Surrogate-model predictions

Q: What does ML-estimated HSE06 give for the Li_Ga-V_Ga complex in wurtzite GaN in P63mc?
A: The binding energy when E_F lies at mid-gap is 0.56 eV.

Q: What does ML-HSE06 give for the first-neighbour pair formed by interstitial Fe and the Fe_i defect in c-Si?
A: The complex binding energy, Fe_i(+1) + Fe_i(+1) → Fe_i–Fe_i(+2) is 0 eV.

Q: What does estimated HSE06 give for the first-neighbour pair formed by the P_O substitutional defect and F occupying one O site in A-La2O3?
A: The binding energy of the pair in charge state +2 is 0.07 eV.

Q: What does estimated HSE06 give for Sr on the Hf sublattice immediately neighbouring interstitial Na in monoclinic HfO2?
A: The energy gain upon Sr_Hf(-2) + Na_i(+1) → Sr_Hf–Na_i(-1) is 0.66 eV.

Q: What does ML-predicted HSE06 give for the Au_C-Mg_Si complex in zinc-blende SiC?
A: The neutral binding energy is 2.91 eV.

Q: What does ML-HSE06 give for a complex of Ag in place of one Al atom and a V_N vacancy in wurtzite AlN?
A: The binding energy with pair and constituents neutral is 5.87 eV.

Task: estimate the estimated HSE06 result for the nearest-neighbour pair of the Na_Zn substitutional defect and I substituting for S in zinc-blende ZnS.
Answer: binding energy with the Fermi level at the valence band's top 0.72 eV

Q: What does estimated HSE06 give for F on O's site next to P on Zr's site in monoclinic ZrO2?
A: The E_B (neutral) is 1.75 eV.

Q: What does ML-HSE06 give for La substituting for Zr and Ga substituting for Hf on neighbouring sites in HfZrO4 in Pc (an ordered alloy)?
A: The binding energy associated with Ga_Hf(+1) + La_Zr(0) → Ga_Hf–La_Zr(+1) is 1.31 eV.

Task: estimate the ML-HSE06 result for a nearest-neighbor pair of a missing Ga atom and Ca in place of one Ga atom in β-Ga2O3.
Answer: complex binding energy with E_F at mid-gap 0 eV

Q: What does estimated HSE06 give for the nearest-neighbour configuration of As substituting for N and the Mn-on-Si substitution in beta-Si3N4 in P63/m?
A: The reaction energy gain for As_N(0) + Mn_Si(+1) → As_N–Mn_Si(+1) is 1.54 eV.

Q: What does ML-HSE06 give for a complex of interstitial Fe and a Li_i interstitial in ZB GaAs?
A: The binding energy for Fe_i(+1) + Li_i(+1) → Fe_i–Li_i(+2) is -0.21 eV.